Estimated by a model fitted to DFT

bcc Li(111) covered by fcc Cu(100) was studied in ML-predicted r²SCAN+rVV10, where its work of separation equals 2.02 J/m2. I41/amd Sn(101) on Im-3m Nb(100) was studied in ML-predicted r²SCAN+rVV10, where its work of separation equals 3.27 J/m2. hexagonal MoS2(0001) covered by hexagonal Co(10-10) was studied in ML-predicted r²SCAN+rVV10 (remark: this method failed a lab check: work of separation), where its work of separation equals 1.15 J/m2. Within ML-predicted r²SCAN+rVV10, Pmmn Cu3Ge(100) on I4/mmm Li2CN2(101) (remark: this method failed a lab check: work of separation) is found to have a work of separation of 0.45 J/m2. fcc Al(110) covered by antifluorite Rh2P(100) was studied in ML-predicted r²SCAN+rVV10, where its work of separation equals 5.24 J/m2. cubic CoGa(110) covered by tetragonal CuAu(101) was studied in ML-predicted r²SCAN+rVV10, where its work of separation equals 2.7 J/m2. Within ML-predicted r²SCAN+rVV10, cubic ScS(100) covered by orthorhombic HfSi2(010) is found to have a work of separation of 2.93 J/m2. cubic LaRu2(100) covered by tetragonal HfSiS(001) was studied in ML-predicted r²SCAN+rVV10, where its work of separation equals 1.75 J/m2.